Values estimated by a neural network (not simulated directly):

crystal  theory  remark  predicted bandgap with tail states [eV]
amorphous Al0.55Si0.37Y0.08O1.69  ML-DFT (r2SCAN)  a learned potential made the glass  4.5
amorphous As51Mg32Y17 oxide  ML-hybrid DFT (HSE06)  a learned potential made the glass  4.8